Predictions of a model fitted to DFT for known or invented materials

Task: estimate the ML-r2SCAN meta-GGA result for the (150) Al4La3Si4 surface (Immm, no. 71).
Answer: γ_surf 0.86 J m⁻²

Q: What does ML-r2SCAN meta-GGA give for W2MoLi18O18 (Pna2_1, no. 33)?
A: The estimated bandgap is 3.60 eV.

Q: What does ML-HSE06 + spin-orbit coupling give for GaAs0.125Sb0.875/GaAs0.9375Sb0.0625 on GaAs(110) (remark: this method failed a lab check)?
A: The electron barrier from GaAs0.125Sb0.875 into GaAs0.9375Sb0.0625 is 0.01 eV.

Task: estimate the ML-r2SCAN meta-GGA result for Mg16Pa15Sb4Au5 (P-4m2).
Answer: shear modulus 36.4 GPa

Q: What does ML-r2SCAN+rVV10 with HSE06 band edges give for monolayer GaSe on ZrSiS (remark: this method failed a lab check)?
A: The electron Schottky barrier is 1.49 eV.

Task: estimate the ML-r2SCAN meta-GGA result for ZnPtIrSc (I-4m2, no. 119).
Answer: plasma frequency ωp 4.93 eV

Q: What does ML-r2SCAN with HSE06's shift give for amorphous Sb34S66 (remark: a learned potential made the glass; this method failed a lab check)?
A: The estimated band gap energy by the Tauc method is 1.82 eV.

Task: estimate the ML-r2SCAN+rVV10 result for BiRe2Tl3F14 (P4_2/m, no. 84).
Answer: shear modulus 13.2 GPa

Q: What does ML-r2SCAN+rVV10 give for the (001) HgCd2Te3 surface (I-4m2, no. 119)?
A: The valence band maximum below the vacuum level is 5.45 eV.

Q: What does ML-r2SCAN meta-GGA give for NiCoCaP2 (I-4m2, no. 119)?
A: The bulk modulus B0 is 116 GPa.

Q: What does ML-r2SCAN+rVV10 give for amorphous Ge11In13Se76 (remark: a learned potential made the glass)?
A: The formation energy is -0.21 eV atom⁻¹.

Task: estimate the ML-HSE06 hybrid DFT result for the (100) BiBaS3 surface (P2_12_12_1, no. 19) (from the bulk band edges).
Answer: valence band maximum below the vacuum level 5.27 eV

Q: What does ML-HSE06 + spin-orbit coupling give for In0.125Al0.875Sb/AlP on GaP(001) (remark: this method failed a lab check)?
A: The hole barrier from In0.125Al0.875Sb into AlP is 1.96 eV.

Task: estimate the ML-RPBE result for the (102) surface of LaPt3Si (P4/nmm).
Answer: H adsorption energy (RPBE) -0.35 eV

Task: estimate the ML-r2SCAN+rVV10 result for Mg2Sc4Al2CoTePd13 (P1, no. 1).
Answer: shear modulus 40.8 GPa

Q: What does ML-r2SCAN meta-GGA give for YCa2MgCu (P4/mmm)?
A: The E_form is -0.02 eV atom⁻¹.

Task: estimate the ML-r2SCAN meta-GGA result for BiPa2ScHf2S12 (Cc, no. 9) (calculated at 300 K).
Answer: phonon thermal conductivity of the isotopically pure crystal 1.83 W/mK

Q: What does ML-r2SCAN+rVV10 give for CaAlO4B (P-6, no. 174)?
A: The shear modulus is 33.0 GPa.

Q: What does ML-r2SCAN meta-GGA give for glassy FeBTe (atomic ratio Fe:B:Te = 80:12:8) (remark: a learned potential made the glass)?
A: The formation energy is 0.09 eV atom⁻¹.

Task: estimate the ML-r2SCAN on a learned potential's paths result for yttrium vacancy migration in InY3Ge2 (Pnma, no. 62) (path: the easiest).
Answer: migration barrier Em 1.47 eV

Q: What does ML-r2SCAN+rVV10 give for bilayer InGeTe3 (remark: this method failed a lab check)?
A: The separation work is 0.264 J m⁻².

Task: estimate the ML-r2SCAN+rVV10 result for In14MgSe14 (R3, no. 146).
Answer: bulk modulus B0 24.8 GPa

Task: estimate the ML-r2SCAN meta-GGA result for glassy Si27Y3.4Ti2.1Al1.7O65.8 (remark: a learned potential made the glass).
Answer: estimated band gap (tail states included) 3.69 eV

Task: estimate the ML-r2SCAN+rVV10 with HSE06 band edges result for NiTiO3(10-11) (R-3) deposited on PtS(101) (P4_2/mmc).
Answer: hole barrier from NiTiO3 into PtS -1.92 eV

Task: estimate the ML-r2SCAN meta-GGA result for Ag4Zr3Zn2 (P2_1/c, no. 14).
Answer: plasma frequency ωp 2.56 eV

Task: estimate the ML-r2SCAN meta-GGA result for the (010) Fe10Cr2V5Al8 surface (Cmmm, no. 65).
Answer: γ_surf 2.32 J m⁻²

Task: estimate the ML-r2SCAN with HSE06's shift result for glassy Mg–B–Si–O–N (19.5 at.% Mg, 15.5 at.% B, 9.3 at.% Si, 44.6 at.% O and 11.1 at.% N) (remark: a learned potential made the glass; this method failed a lab check).
Answer: estimated band gap energy by the Tauc method 5.49 eV

Q: What does ML-r2SCAN with hybrid band edges give for amorphous Ti0.9Ta0.1O1.76N0.2 on Ge (remark: a learned potential made the glass; this method failed a lab check)?
A: The electron barrier height is 0.97 eV.

Q: What does ML-HSE06 hybrid DFT give for the point defect P_S in La2LiCsS4 (Cmcm, no. 63) (remark: further charges may be stable)?
A: The trap level Et − Ev (0/−) is 1.39 eV.

Q: What does ML-r2SCAN+U give for AcCrO3 (R-3c, no. 167)?
A: The estimated bandgap is 3.01 eV.

Q: What does ML-r2SCAN+rVV10 with HSE06 band edges give for a thulium atom occupying a copper lattice site in ZnCu2Ge2TeS5 (P-1) (remark: further charges may be stable; 4f levels left out)?
A: The trap level Et − Ev (0/−) is 1.44 eV.

Task: estimate the ML-r2SCAN meta-GGA result for melt-quenched amorphous Fe3HfB (remark: a learned potential made the glass).
Answer: density 9.63 g/cm³